Approximate values: calculated results with some random noise added.

The valence band discontinuity ΔEv (positive if higher in GaAs0.9375P0.0625) for the GaP0.0625As0.9375–GaP0.375As0.625 heterointerface on GaAs(001), according to approximate HSE06 + spin-orbit coupling, is 0.16 eV.
What does approximate HSE06 + spin-orbit coupling give for the valence band discontinuity ΔEv (positive if higher in AlP0.25Sb0.75) of the AlSb0.75P0.25–GaSb0.875As0.125 heterointerface on GaSb(001)? about -0.47 eV.
For the Y0.5La0.5InO3–LaInO3 heterointerface on LaInO3(001), the valence band discontinuity ΔEv (positive if higher in La0.5Y0.5InO3) expected from approximate dielectric-dependent hybrid + spin-orbit coupling is -0.13 eV.
If approximate HSE06 + spin-orbit coupling is used for the Al0.8125In0.1875Sb–In0.0625Ga0.9375As0.1875Sb0.8125 heterointerface on InAs(001), the resulting valence band discontinuity ΔEv (positive if higher in In0.1875Al0.8125Sb) is -0.38 eV.
Applied to the Zn0.125Cd0.6875Mg0.1875S–ZnSe heterointerface on GaAs(110), approximate HSE06 + spin-orbit coupling gives the valence band discontinuity ΔEv (positive if higher in Zn0.125Cd0.6875Mg0.1875S) as -0.62 eV.
We consider the InP0.5As0.5–Ga0.1875In0.8125As heterointerface on InAs0.5P0.5(001), for which the approximate HSE06 + spin-orbit coupling valence band discontinuity ΔEv (positive if higher in InAs0.5P0.5) is about -0.44 eV.
The approximate HSE06 + spin-orbit coupling prediction for the valence band discontinuity ΔEv (positive if higher in In0.625Al0.375As) of the Al0.375In0.625As–InP0.9375As0.0625 heterointerface on InP(001) is 0.40 eV.
For a system consisting of the Zn0.8125Cd0.1875S0.125Te0.875–Cd0.875Zn0.125Se heterointerface on Zn0.125Cd0.875Se(001), the approximate HSE06 + spin-orbit coupling valence band discontinuity ΔEv (positive if higher in Zn0.8125Cd0.1875S0.125Te0.875) is about 0.76 eV.
For the In0.875Al0.125As0.8125Sb0.1875–In0.3125Al0.6875As0.5Sb0.5 heterointerface on GaSb(001), the valence band discontinuity ΔEv (positive if higher in In0.875Al0.125As0.8125Sb0.1875) at the approximate HSE06 + spin-orbit coupling level of theory is -0.06 eV.
When the Ge0.25Si0.75–Ge0.375Si0.625 heterointerface on Si0.75Ge0.25(001) is treated with approximate HSE06 + spin-orbit coupling, the valence band discontinuity ΔEv (positive if higher in Si0.75Ge0.25) is -0.22 eV.
Using approximate HSE06 + spin-orbit coupling, we find that the valence band discontinuity ΔEv (positive if higher in AlAs0.0625P0.9375) for the AlP0.9375As0.0625–GaP0.875As0.125 heterointerface on GaP(001) is about -0.78 eV.
